Estimated by a model fitted to DFT

According to ML-predicted r²SCAN+rVV10, Cmce Ba2PdF6(100) on Pm-3m CsAu(100) has a work of separation of 0.64 J/m².
At the ML-predicted r²SCAN+rVV10 level, the P4/mmm FePt(001)/Pm-3m Ti₃AlN(110) interface shows a work of separation of 5.04 J/m².
According to ML-predicted r²SCAN+rVV10, the Fd-3m C(110)/P6₃mc CdSe(11-20) interface has a work of separation of 1.23 J/m².
According to ML-predicted r²SCAN+rVV10, the P6/mmm BaAg₅(0001)/P-6m2 GaSe(0001) interface (remark: this method failed a lab check: work of separation) has a work of separation of 0.57 J/m².